Predictions of a model fitted to DFT for possibly hypothetical materials (not calculations):

crystal & space group & case & method & remark & result \\
\hline
glassy Ti–B–O–N (20.8 at.% Ti, 16.4 at.% B, 55.9 at.% O and 6.9 at.% N) & - & - & ML-r²SCAN+rVV10 & a learned potential made the glass & tensile modulus 99 GPa \\
orthorhombic Mg$_{2}$FeGaMo$_{2}$O$_{8}$ & Pmma, No. 51 & - & ML-DFT-HSE06 & - & estimated energy gap 2.0 eV \\
SrVFe2Ag3O8 & C2 & temperature: 300 & ML-DFT-r2SCAN & - & κ$_{L}$ (avg., isotopically pure, 300 K, r2SCAN-BTE) 1.4 W/m·K \\
SrTiO$_{3}$/SrGe$_{0.5}$Zr$_{0.5}$O$_{3}$ heterostructure grown on Ba$_{0.5}$Pb$_{0.5}$SnO$_{3}$(001) & - & - & an ML model of a dielectric-dependent hybrid + SOC & this method failed a lab check & barrier height for electrons going from SrTiO$_{3}$ to SrZr$_{0.5}$Ge$_{0.5}$O$_{3}$ 2.4 eV \\
monoclinic Ca$_{4}$IrZn & C2/c, No. 15 & - & ML-DFT-HSE06 & - & estimated energy gap 0.0 eV \\
monoclinic MgVBr$_{4}$ & P2/m, No. 10 & - & ML-r²SCAN+U+rVV10 & - & effective mass (holes) 10 m_0 \\
trigonal LiCuFeAlO$_{4}$ & P3m1, No. 156 & - & ML-DFT-HSE06 & - & high-frequency dielectric constant ε$_{∞}$ 4.6 \\
cubic Co$_{3}$NiAs$_{8}$ & Pm-3m, No. 221 & interstitial arsenic ($\mathrm{As_{i}}$) diffusion, path: the easiest & ML-r²SCAN on a learned potential's paths & - & migration barrier 0.6 eV \\
tetragonal ReNi$_{8}$(301) slab & I4/mmm, No. 139 & - & ML-DFT-r2SCAN & - & work function φ 5.2 eV \\
Al$_{0.1875}$In$_{0.8125}$As/Cd$_{0.75}$Hg$_{0.25}$Se heterostructure grown on ZnTe(001) & - & - & ML-HSE06 + SOC & this method failed a lab check & barrier height for electrons going from In$_{0.8125}$Al$_{0.1875}$As to Hg$_{0.25}$Cd$_{0.75}$Se -0.3 eV \\
CaMg(AsO4)F & C2/c & Se on F's site, in the growth that favours it most & ML-r²SCAN with HSE06 band edges & further charges may be stable & formation energy ΔE$_{f}$ with the Fermi level at the center of the bandgap 3.7 eV \\
monoclinic ordered PbZr$_{0.5}$Ti$_{0.5}$O$_{3}$ & Cc, No. 9 & - & ML-DFT-r2SCAN & - & ΔH$_{f}$ -2.6 eV per atom \\
Mo & Im-3m & dilute Ta solute & ML-DFT-r2SCAN & - & enthalpy of solution from the pure element -0.7 eV \\
Hf2Cu on c-BN(110) & - & - & ML-r²SCAN with HSE06 band edges & this method failed a lab check & n-type SBH 3.3 eV \\
tetragonal Hf$_{5}$NbRu$_{4}$ & P4/mmm, No. 123 & - & ML-DFT-r2SCAN & - & ΔH$_{f}$ -0.7 eV per atom \\
BaAu$_{2}$O$_{4}$(100) [I4$_{1}$/a] grown on SiS$_{2}$(010) [Ibam] & - & - & ML-r²SCAN+rVV10 with HSE06 band edges & - & barrier height for holes going from BaAu$_{2}$O$_{4}$ to SiS$_{2}$ 0.1 eV \\